Estimates, from a fitted model

Each compound, then its ML-estimated optical dielectric constant
K3MgCl5 2.44
CdHNa2S4Sb 4.74
HoO3Te (Pnma, #62) 4.21
Cl4Sn 2.90
SrEuCd2As3 12.9
PI5 6.2
In2O5PdSr 4.92
NaSnF3 2.55
Lu2Bi4Mn3S12 9.9
BiInO2Te 10.7
F6FePt 3.21
Br5Hg4I3 4.67
BrMn 4.59
Cd0.98Zn0.02S 5.2
BeS0.5O0.5 4.29
Sn2MoO5 5.6
N10Si2Zn11 5.4
F7IPd 2.85
AsBa2ClO4 3.04
MnC12Br2Cl12 3.30
Er0.9Eu0.1Br3 3.38
Cl16Fe7 (Pnnm, #58) 3.50
InSb0.49P0.51 12.3
B3O6Sb 3.00
Cl5V 4.31
SnZr0.37Ti0.63O3 5.5
LaAg3OF4 3.32
Ba2Ga12Mg2O22 3.16
Tl1.9Cd0.1Mn2O7 7.3
PtSe 12.1
KScSe8W2 7.0
ClI4Na3 3.36